Estimated by a model fitted to DFT

[estimated HSE06] bixbyite In2O3 (Ia-3), N occupying one O site and La at a site normally held by In on neighbouring sites: fixed-charge binding energy for La_In(0) + N_O(+1) → La_In–N_O(+1) = 0.18 eV
[ML-predicted HSE06] monoclinic HfO2, Be on Hf's site next to S on O's site: binding energy (positive if they attract) (between neutral defects) = 4.46 eV
[ML-estimated HSE06] 4H-SiC, Li_i interstitial beside a missing carbon atom: binding energy (positive if they attract) (Fermi level at the conduction band's bottom) = 2.89 eV
[estimated HSE06] zinc-blende ZnS, O on the S site next to a Sc atom occupying a Zn site: fixed-charge binding energy for O_S(0) + Sc_Zn(0) → O_S–Sc_Zn(0) = 0.53 eV
[ML-HSE06] diamond cubic Si, nearest-neighbour pair of one Ni atom in an interstitial position and Na on the Si sublattice: binding energy (positive if they attract) (Na_Si(+1) + Ni_i(0) → Na_Si–Ni_i(+1)) = 1.04 eV
[surrogate HSE06] 2H-WS2 (P63/mmc), Ta occupying one W site next to In on the W sublattice: energy lowering upon pairing, In_W(-1) + Ta_W(-1) + h⁺ → In_W–Ta_W(-1) = -0.2 eV
[ML-estimated HSE06] HfZrO4 (Pc), complex of a Re_Hf substitution and Ta on the Zr site, an ordered alloy: binding energy for Re_Hf(-1) + Ta_Zr(+1) → Re_Hf–Ta_Zr(0) = 0.39 eV
[surrogate HSE06] alpha-quartz SiO2, Mg_Si-Nb_Si pair: equilibrium binding energy at mid-gap = 2.48 eV
[surrogate HSE06] α-Al2O3, Re on the Al site next to Si replacing an Al atom: pair binding energy at total charge -2 = 1.17 eV
[ML-estimated HSE06] alpha-quartz GeO2 (P3121), La_Ge substitution next to Ta substituting for Ge: binding energy (positive if they attract) (Fermi level at the host's own trapped hole's level) = -0.4 eV
[estimated HSE06] monoclinic ZrO2 (P21/c), nearest-neighbor pair of a V_Zr vacancy and Y in place of one Zr atom: pair binding energy for a Fermi level at the host's own trapped hole's level = -0.1 eV
[ML-predicted HSE06] In0.5Ga0.5As, with In and Ga in alternate (001) planes (the real alloy is mostly random), La_In-Na_In complex: energy lowering upon pairing, La_In(0) + Na_In(-1) → La_In–Na_In(-1) = 0.09 eV
[ML-HSE06] β-Ga2O3, nearest-neighbour configuration of one Cd atom in place of a host Ga atom and Fe occupying one Ga site: neutral-state association energy = 0.4 eV
[ML-HSE06] hexagonal La2O3, substitutional C on the La sublattice next to F in place of one O atom: binding energy (positive if they attract) (C_La(+1) + F_O(+1) → C_La–F_O(+2)) = 0.45 eV
[estimated HSE06] diamond, Mg on the C sublattice adjacent to N at an interstitial site: binding energy in the neutral charge state = 4.26 eV
[ML-predicted HSE06] wurtzite AlN (P63mc), Ba occupying one Al site directly beside In on the Al sublattice: binding energy (positive if they attract) (Ba_Al(+2) + In_Al(0) → Ba_Al–In_Al(+2)) = -0.04 eV
[ML-predicted HSE06] zinc-blende ZnSe (F-43m), Cl_Se-Ti_Zn complex: complex binding energy for total charge +2 = -0.28 eV
[surrogate HSE06] β-Si3N4, 1NN complex of a single H interstitial with the Be_i defect: fixed-charge binding energy for Be_i(+2) + H_i(-1) → Be_i–H_i(+1) = 3.05 eV
[ML-predicted HSE06] crystalline InGaZnO4, with Ga and Zn ordered in rows, complex of Be substituting for Ga and N on the O site: binding energy of the complex formed via Be_Ga(-1) + N_O(-1) → Be_Ga–N_O(-2) = -0.81 eV
[estimated HSE06] cubic BN, O on the N site next to a P atom occupying a B site: binding energy (positive if they attract) (O_N(+1) + P_B(+2) → O_N–P_B(+3)) = -2.52 eV
[ML-predicted HSE06] tetragonal rutile SnO2, vacant oxygen site beside carbon at a tin site: binding energy of the complex formed via C_Sn(+1) + v_O(+2) → C_Sn–v_O(+3) = 1.15 eV
[ML-estimated HSE06] wurtzite GaN, C on Ga's site next to Ta on Ga's site: reaction energy gain for C_Ga(+1) + Ta_Ga(0) → C_Ga–Ta_Ga(+1) = 0.94 eV
[ML-predicted HSE06] diamond-cubic Ge, C-on-Ge substitution in the first coordination shell of Sb substituting for Ge: binding energy (positive if they attract) (C_Ge(0) + Sb_Ge(+1) + 2 e⁻ → C_Ge–Sb_Ge(-1)) = 0.13 eV